Estimates, from a fitted model

For each compound: ML-estimated average atomic volume [Å³]; ML-estimated melting point T_m [K]; ML-estimated Debye θ [K]; ML-estimated enthalpy of formation [eV/at.]
SH₅C₆O₃Cl₃ (C2/c) 13.38 390 230 -0.36
Ba2CaMoS6 25.2 1500 250 -1.7
Fe0.62Cu0.38Cr2S4 17.35 1500 380 -0.8